Surrogate-model predictions

compound; method; remark; work of separation [J/m²]
P-42_1c Pd4Se (001) deposited on Fm-3m Co2MnSn (100); ML-r2SCAN+rVV10; -; 4.03
Pm-3m YZn (100) deposited on I-43d Cu15Si4 (100); ML-r2SCAN+rVV10; -; 3.22
Ir(111) on Nb2C(01−11) (anti-CdI2 structure); ML-r2SCAN+rVV10; this method has passed no lab check, and failed one on pairs that react; 4.9
P6/mmm ZrB2 (10-11) deposited on R-3m PdCoO2 (0001); ML-r2SCAN+rVV10; -; 4.78
Pnma P2O5 (100) deposited on P2_13 RuGe (100); ML-r2SCAN+rVV10; -; 0.39
P-6m2 WC(10-11) on P-3m1 TiTe2(0001); ML-r2SCAN+rVV10; -; 1.41
Ca (001) on AlN (10−10); ML-r2SCAN+rVV10; this method failed its lab check; 1.74
Im-3m Cs(100) on P4/nmm TaMoN(001); ML-r2SCAN+rVV10; -; 0.61
P2_1/m TiS3 (001) deposited on Fm-3m PbTe (100); ML-r2SCAN+rVV10; -; 0.33
R-3c LaCuO3 (10-14) deposited on Pm-3m CoGa (110); ML-r2SCAN+rVV10; -; 2.28
Pm-3m TiIr3(111) on Pm-3m MgAu(100); ML-r2SCAN+rVV10; -; 3.18
I4/mmm VNi3(001) on Pmmn Cu3Al(001); ML-r2SCAN+rVV10; -; 3.82
P6_3/mmc NbSe2 (0001) deposited on Pm-3m TiIr3 (100); ML-r2SCAN+rVV10; -; 2.57
Os(0001) on SiO2(0001) (quartz structure); ML-r2SCAN+rVV10; this method failed a lab check: a work of adhesion's change between two substrates; 0.39
P6_3mc MoN (10-10) deposited on P2_1/c Pd7Se2 (001); ML-r2SCAN+rVV10; -; 2.78
I4/mcm W2B(101) on P4/nmm LaSF(101); ML-r2SCAN+rVV10; this method failed a lab check: work of separation; 1.6
Pm-3m SrTl (111) deposited on F-43m LiZnP (110); ML-r2SCAN+rVV10; this method failed a lab check: work of separation; 0.89
Pm-3m LuPd(100) on Cmcm Pd3S(110); ML-r2SCAN+rVV10; -; 4.48
Fm-3m Ag (100) deposited on Fm-3m Ir (100); ML-r2SCAN+rVV10; -; 3.34
Fm-3m SrS (100) deposited on F-43m TiPtSn (110); ML-r2SCAN+rVV10; -; 1.08
Pm-3m NdCd (110) deposited on P6_3mc MoN (10-10); ML-r2SCAN+rVV10; -; 2.95
Pm-3m Ba3SnO (111) deposited on Pmn2_1 Cu2CdSiSe4 (010); ML-r2SCAN+rVV10; this method failed a lab check: work of separation; 1.24
I4/mmm Pt2Si(112) on Pnma Cr3C2(001); ML-r2SCAN+rVV10; -; 3.84
P6_3/mmc WB2 (0001) deposited on P-3m1 HfTe2 (0001); ML-r2SCAN+rVV10; -; 1.44
Im-3m Mo (100) deposited on Pnma NiSi (011); ML-r2SCAN+rVV10; -; 4.39
P6_3/mmc Lu (10-10) deposited on P4/nmm LaOF (101); ML-r2SCAN+rVV10; this method failed a lab check: work of separation; 1.34
P6_3/mmc Re (0001) deposited on I4/mcm CuAl2 (101); ML-r2SCAN+rVV10; -; 3.96
Fm-3m Ir (100) deposited on Pm-3m ZrRu (100); ML-r2SCAN+rVV10; -; 5.98
P6_3/mmc Ti2GaC (0001) deposited on P4/mmm FePt (101); ML-r2SCAN+rVV10; -; 4.8
I4/mcm Nb5Si3 (110) deposited on Pm-3m Ni3Si (111); ML-r2SCAN+rVV10; -; 4.01
Pa-3 PdAs2 (110) deposited on I4/mmm Pr2O2Te (103); ML-r2SCAN+rVV10; this method failed a lab check: work of separation; 0.88
P2_12_12 Pd7Se4 (010) deposited on Pmmn Cu3Ge (100); ML-r2SCAN+rVV10; -; 2.23